Au3F8 (P21/c) by ML-HSE06 → predicted VBM–CBM gap 2.8 eV
orthorhombic W4NbTa7 (Immm) by ML-GW (G₀W₀@HSE06) → predicted VBM–CBM gap 0.5 eV
rhombohedral Pb3MnAg3Se8 (R-3m) by ML-HSE06 → predicted VBM–CBM gap 0.0 eV
rhombohedral SnHfS2 (R-3m) by ML-HSE06 → predicted VBM–CBM gap 0.0 eV
monoclinic La6As3Se2S (C2/m) by ML-HSE06 → predicted VBM–CBM gap 0.0 eV
orthorhombic HfPtO4 (Pnma) by ML-GW (G₀W₀@r2SCAN) → predicted VBM–CBM gap 3.0 eV
orthorhombic SnZrY2Se6 (Fdd2) by ML-HSE06+D3 → predicted VBM–CBM gap 1.2 eV
K2CdBr4 (Pbam) by ML-GW (G₀W₀@r2SCAN) → predicted VBM–CBM gap 5.6 eV
rhombohedral NiZnCdMg4O7 (R3m) by ML-HSE06 → predicted VBM–CBM gap 3.1 eV
tetragonal AlZnON (P41) by ML-HSE06 → predicted VBM–CBM gap 3.5 eV
monoclinic Th2FeTe5 (C2/c) by ML-HSE06 → predicted VBM–CBM gap 1.3 eV
tetragonal Al2Zr6N (P42/mnm) by ML-HSE06 → predicted VBM–CBM gap 0.0 eV